Estimates for ideal, clean interfaces

{"compound": "ZrTe(10-11)/MgWO4(110) interface", "method": "ML-predicted r2SCAN+rVV10", "remark": "this method failed a lab check: work of separation", "ideal work of separation [J/m^2]": 1.6}
{"compound": "F-43m ZnTe(100) on Cmce LaOS(201)", "method": "ML-predicted r2SCAN+rVV10", "ideal work of separation [J/m^2]": 0.7}
{"compound": "Pnma IrSi(101) on Fm-3m PbSe(110)", "method": "ML-predicted r2SCAN+rVV10", "remark": "this method failed a lab check: work of separation", "ideal work of separation [J/m^2]": 1.1}
{"compound": "TiAl(110)/SmRh(110) interface", "method": "ML-predicted r2SCAN+rVV10", "ideal work of separation [J/m^2]": 2.9}
{"compound": "LiTl(110)/SrSe(100) interface", "method": "ML-predicted r2SCAN+rVV10", "remark": "this method failed a lab check: work of separation", "ideal work of separation [J/m^2]": 0.5}
{"compound": "Mo(100)/V3B2(100) interface", "method": "ML-predicted r2SCAN+rVV10", "ideal work of separation [J/m^2]": 6.2}
{"compound": "Cmcm CsCuO(110) on P-3m1 Ho2O2Se(01-11)", "method": "ML-predicted r2SCAN+rVV10", "ideal work of separation [J/m^2]": 0.4}
{"compound": "Fm-3m PbF2(111) on Fm-3m KF(100)", "method": "ML-predicted r2SCAN+rVV10", "ideal work of separation [J/m^2]": 0.4}
{"compound": "Pt2Te3(0001)/Cu(110) interface", "method": "ML-predicted r2SCAN+rVV10", "ideal work of separation [J/m^2]": 1.4}
{"compound": "ZnF2(101)/CaMgC2O6(10-11) interface", "method": "ML-predicted r2SCAN+rVV10", "ideal work of separation [J/m^2]": 0.8}
{"compound": "Pb2ZrTiO6(100) [perovskite (110)]/Cu3TaSe4(110) interface", "method": "ML-predicted r2SCAN+rVV10", "ideal work of separation [J/m^2]": 1.1}
{"compound": "ferroelectric orthorhombic HfO2(210)/cubic ZrO2(110) interface", "method": "ML-predicted r2SCAN+rVV10", "ideal work of separation [J/m^2]": 2.2}